Machine-learned estimates follow: all values approximate what the named method would give, and none is a calculation or measurement. Some random noise has been added.

ML-predicted DFT-HSE06 | the Ge2SnV cluster in silicon | full dissociation energy (cost of separating the cluster into a vacancy and individual dopants, all neutral) | about 2.05 eV
Turning to the Se–O complex (Se_Ge–O_i) in diamond-cubic germanium (Fd-3m, cubic), the ML-predicted DFT-HSE06 binding energy E_b (positive if bound) for neutral pair from neutral constituents amounts to about 0.5 eV.
With exchange and correlation described by ML-predicted DFT-r2SCAN, the interface segregation energy (referenced to the dopant inside the semiconductor, negative if the best interface site attracts it) for the Ni interstitial at the interface of Si(110) with an overlayer of Ti₂Pd (relaxed from COD 1522585) (remark: an idealized interface) is -2.7 eV.
ML-predicted DFT-HSE06 binding energy of the complex (> 0 is attractive) for neutral defects for a pair made of a manganese atom occupying a silicon lattice site and a vanadium atom occupying a germanium lattice site in zinc-blende SiGe (compositionally ordered alloy): 2.97 eV.
The value we adopt for the ML-predicted DFT-r2SCAN relaxed film-substrate work of separation of HfO₂(111) (baddeleyite type) covered first with 4.1 atoms/nm² of Cr and then with Mo(110) (remark: not checked against measurements) is 0.9 J m-2.
The association energy (> 0 is attractive) for neutral pair from neutral constituents for the Al–N complex (AlSi–NSi) in diamond cubic elemental silicon, according to ML-predicted DFT-HSE06, is about 2.34 eV.
ML-predicted DFT-HSE06 pair binding energy for neutral pair from neutral constituents (isolated defects minus complex) for tantalum on the titanium site complexed with a tungsten interstitial defect in anatase (TiO2): about -0.38 eV.
Note on the complex formed when the N_i defect joins the vacancy-dopant cluster Al2V in diamond cubic Si (Fd-3m): interstitial detachment energy (cost of moving the added interstitial far from the cluster, all species neutral) with ML-predicted DFT-HSE06 is about 4.7 eV.
